Surrogate-model predictions for real and hypothetical materials (not simulated directly).

ML-r²SCAN+rVV10 run on MAX-phase Ti₂GaN(0001) grown on apatite Ca₅P₃O₁₂F(101̄1) (remark: this method failed a lab check) finished: ideal work of separation = 1.2 J/m2
ML-r²SCAN+rVV10 run on rhombohedral KHoS₂(101̄4) grown on orthorhombic MgTe₂O₅(010) (remark: this method failed a lab check) finished: ideal work of separation = 0.7 J/m2
ML-r²SCAN+rVV10 run on cubic LaN(100) grown on monoclinic HgCdO₂(100) (remark: this method failed a lab check) finished: ideal work of separation = 1.0 J/m2
ML-r²SCAN+rVV10 run on rutile RuO₂(101) grown on c-BN(100) (remark: this method failed a lab check) finished: ideal work of separation = 4.0 J/m2